Machine-learning estimates, not calculations

formula & symmetry & system & theory & remark & result \\
\hline
cubic BN & - & Nb_B-P_B pair & ML-HSE06 & shallow levels aren't counted & 0/-1 thermodynamic level below the CBM 0.55 eV \\
alpha-Al2O3 & R-3c & nearest-neighbor pair of Se in place of one O atom and Mg substituting for Al & surrogate HSE06 & shallow levels aren't counted & energy of the +2/+1 transition below the conduction band bottom 6.98 eV \\
ceria (CeO2) & Fm-3m & interstitial Ni next to interstitial vanadium (V, which isn't a vacancy) & ML-predicted DFT-HSE06 & shallow levels aren't counted & transition level below conduction band (+3/+2) 1.18 eV \\
rock-salt MgO & - & Ga occupying one O site adjacent to As occupying one O site & ML-estimated HSE06 & shallow levels aren't counted & transition level below conduction band (+2/+1) 3.75 eV \\